compound; symmetry; functional; remark; result
Ca6Au5Sn; Cm; ML-DFT-r2SCAN; -; resistivity at 300 K 51 μΩ cm
CaTiO3/LaScO3 on LaAlO3(001); -; an ML model of a dielectric-dependent hybrid + spin-orbit coupling; this method failed a lab check; hole barrier from the first layer into the second -0.15 eV
Sr4Pd3Ga; Pmm2, #25; ML-DFT-r2SCAN; -; plasma frequency 3.00 eV
amorphous Ge84Hf16 oxynitride with 50% N; -; ML-r2SCAN with HSE06's shift; "a learned potential made the glass; this method failed a lab check"; estimated Tauc gap 3.34 eV